Predictions of a model fitted to DFT for known or invented materials:

ZnS0.875Se0.125/AlAs0.9375Sb0.0625 heterostructure, (110) orientation, at the in-plane lattice constant of AlP by ML-HSE06 + spin-orbit coupling (remark: this method failed a lab check) => barrier height for electrons going from ZnS0.875Se0.125 to AlAs0.9375Sb0.0625 -0.37 eV